Machine-learning estimates, not calculations

surrogate HSE predicts that a complex of a gallium dopant on a nitrogen site and a gallium dopant on a nitrogen site (Ga_N–Ga_N) in beta-silicon nitride has an Eb (Ga_N⁺ + Ga_N²⁺ ⇌ (Ga_N-Ga_N)³⁺, isolated defects minus complex) of 0.76 eV.

surrogate HSE gives a complex of a scandium dopant on an aluminum site and a beryllium dopant on an aluminum site (Sc_Al–Be_Al) in wurtzite aluminum nitride [P6₃mc] an Eb (Fermi energy at mid-gap, isolated defects minus complex) of 0.1 eV.

surrogate r²SCAN gives diffusion of interstitial iodine in diamond-cubic silicon [Fd3̄m] (q = -1) a migration barrier of 1.28 eV.

ML-estimated HSE gives C on O's site next to interstitial H in cubic Sc2O3 [Ia-3] an Eb (C_O⁶⁺ + Hᵢ⁺ ⇌ (C_O-Hᵢ)⁷⁺, isolated defects minus complex) of -1.5 eV.

ML-predicted r²SCAN gives diffusion of interstitial cobalt in diamond-cubic germanium [Fd3̄m] (q = 0) a migration barrier of 0.15 eV.

ML-predicted HSE gives a complex of an oxygen vacancy defect and a strontium dopant on an indium site (Vac_O–Sr_In) in cubic indium(III) oxide an Eb (Sr_In⁻ + Vac_O²⁺ ⇌ (Sr_In-Vac_O)⁺, isolated defects minus complex) of 1.09 eV.

ML-predicted HSE gives a complex of a hafnium-on-oxygen antisite and a germanium dopant on a silicon site (Hf_O–Ge_Si) in zircon-type hafnium orthosilicate (remark: shallow levels aren't counted) a (−/2−) CTL above the VBM of 5.82 eV.

ML-estimated HSE predicts that diffusion of interstitial tungsten in wurtzite beryllia [P6₃mc] (q = +3) has a migration barrier of 2.45 eV.

ML-estimated HSE gives a complex of an oxygen interstitial and a barium dopant on a hafnium site (Oᵢ–Ba_Hf) in ferroelectric orthorhombic hafnia (remark: shallow levels aren't counted) a (2−/4−) CTL above the VBM of 2.62 eV.

surrogate HSE predicts that interstitial Co next to interstitial Mn in h-BN [P63/mmc] has an Eb (Coᵢ⁺ + Mnᵢ²⁺ ⇌ (Coᵢ-Mnᵢ)³⁺, isolated defects minus complex) of -1.53 eV.

ML-estimated HSE gives Al on Si's site next to Sb on C's site in 4H-SiC [P63mc] an Eb (Al_Si⁰ + Sb_C⁺ ⇌ (Al_Si-Sb_C)⁺, isolated defects minus complex) of 1.1 eV.

ML-estimated HSE gives a complex of a hydrogen interstitial and a niobium dopant on a gallium site (Hᵢ–Nb_Ga) in beta-gallium(III) oxide [C2/m] an Eb (Fermi energy at mid-gap, isolated defects minus complex) of -0.64 eV.